| formula | space group | case | method | remark | result |
|---|---|---|---|---|---|
| Al4GaMo | P6_322 | - | ML-r2SCAN | - | plasma frequency 3.82 eV |
| non-crystalline ZrNbOxNy (Zr:Nb = 92:8, O:N = 34:66) | - | - | ML-r²SCAN+rVV10 | a learned potential made the glass | Young's modulus 153 GPa |
| monolayer MoSi2N4 on TaC(100) | - | - | ML-r²SCAN+rVV10 | - | unrelaxed work of separation 0.48 J/m² |
| Ta3NaO8 | C2/c | interstitial Na diffusion, ion charge: 1, path: the easiest | ML-HSE06 on a learned potential's paths | - | migration barrier 0.66 eV |
| NaOH | Cmcm | Na antisite on the H site, growth conditions giving the lowest defect formation energy | ML-r²SCAN with HSE06 band edges | further charges may be stable | formation energy with Fermi level in mid gap 0.75 eV |
| AlSiP3 | Pnma | Sn substitutional on P | ML-HSE06 | further charges may be stable | transition level above valence band (+1/0) 0.24 eV |
| interface of InAlP (In fraction 0.25) with Si, strained to Si0.03125Ge0.96875 (001) | - | - | ML-HSE06 + SOC | this method failed a lab check | hole barrier from the first layer into the second -0.65 eV |
| interface of NaSbO3 with Ba0.5Pb0.5SnO3, strained to SrHfO3 (001) | - | - | an ML model of a dielectric-dependent hybrid + SOC | this method failed a lab check | hole barrier from the first layer into the second -0.39 eV |
| Rb2SrBaAs2 | P-4m2 | - | ML-r²SCAN+rVV10 | - | electron effective mass 0.255 m_e |
| Fe2Te2WO11 | R-3c | - | ML-r²SCAN+U | - | predicted band gap 0.41 eV |
| Zn4Pd2Ir | I4/mmm | - | ML-r2SCAN | - | bulk modulus 154 GPa |
| Al3ZrMgB3N8 | I-42d | temperature: 300 | ML-r2SCAN | - | mean lattice thermal conductivity with one isotope of each element at 300 K by the Boltzmann equation in r2SCAN 28.2 W/(m K) |
| Au2Ga2CaSr | P-3m1 | - | ML-r2SCAN | - | formation energy -0.73 eV/atom |
| non-crystalline In0.61Sn0.29Te0.1O1.695 | - | - | ML-r2SCAN | a learned potential made the glass | static dielectric constant 16.0 |
| Pd2Ba6N | P2_1/c | - | ML-r2SCAN | - | predicted band gap 0.00 eV |
| Cr2Ba3SbO9 | P2_1/m | T = 300 K | ML-r²SCAN+U | - | isotopically pure lattice thermal conductivity 3.7 W/(m K) |
| Ba2MgGe2O7 | P-421m | - | ML-r2SCAN | - | mean linear thermal expansion at 300 K 9.0 ppm/K |
| V2TiLi3O6 | C2/m | - | ML-r2SCAN | - | bulk modulus 130 GPa |
| AlNaSi2As4 | I-4 | - | ML-r2SCAN | - | formation energy -0.25 eV/atom |
| Zr6MnCsI14 | Cmce | - | ML-r²SCAN+rVV10 | - | hole mass 5.3 m_e |
| half-Heusler NiTmSb | - | Tm-site vacancy | ML-r²SCAN with HSE06 band edges | further charges may be stable; 4f levels left out | transition level above valence band (0/-1) 0.10 eV |
| Bi2Y6As3Te | C2/m | - | ML-r²SCAN+rVV10 | - | shear modulus 47.7 GPa |
| InAg2Rb3S4 | P2_1/c | - | ML-r²SCAN+rVV10 | - | mean lattice thermal conductivity with one isotope of each element at 300 K by the Boltzmann equation in r2SCAN 0.38 W/(m K) |
| CoNaSe2 | P-3m1 | - | ML-r2SCAN | - | predicted band gap 0.76 eV |